Estimated by a model fitted to DFT

| Formula | Functional | Remark | Work of separation per unit area [J/m²] |
|---|---|---|---|
| Pnma NiSi(111) on P-3m1 MgCl2(0001) | ML-predicted r2SCAN+rVV10 | this method failed a lab check: work of separation | 0.37 |
| α-V3S(100) on cubic cobalt aluminide (110) | ML-predicted r2SCAN+rVV10 | - | 3.46 |
| hexagonal magnesium(10-10) on orthorhombic titanium digermanide (111) | ML-predicted r2SCAN+rVV10 | - | 1.54 |
| Fm-3m Co2FeAl(111) on I41md TaAs(103) | ML-predicted r2SCAN+rVV10 | - | 3.3 |